Estimates, from a fitted model

# ML-estimated mean atomic volume [Å³]; ML-estimated formation enthalpy [eV atom⁻¹]; ML-estimated hardness [gigapascals]; ML-estimated fusion temperature [kelvin]
HfAl₂Ni₅O₁₀ is 9.93, -2.26, 10.8, 2136
GdP₄HO₁₂ is 12.49, -2.63, 5.7, 1065
Y6Be4Rh7 is 17.52, -0.67, 5.7, 1527
GaSb2O9 is 14.67, -1.13, 5.6, 932
YbAl₀.₇In₂.₃ is 23.8, -0.42, 1.76, 1053
C3H5IN3SSn (P21/c) is 15.62, -0.03, 1.35, 515
Na₄AsH is 21.3, -0.42, 1.50, 883
CoCd₂B₂O₆ is 10.89, -1.94, 5.4, 1520
Na3Sc2B3S9 is 20.3, -1.28, 2.49, 1087
KFeH₂OF₄ is 12.42, -2.18, 1.90, 693
AuAgY is 20.6, -0.60, 1.91, 1539
LaEuNi₂B₃O₉ is 10.74, -2.73, 9.2, 1673
Cs2LiCF6 is 17.33, -2.77, 1.17, 650
ErSnAg₂ is 20.8, -0.45, 2.04, 1378
EuPd₃O₄ (Pm3̄n) is 12.33, -1.45, 7.9, 1723
Na₁₁Be₂BP₆ is 22.2, -0.50, 2.45, 1045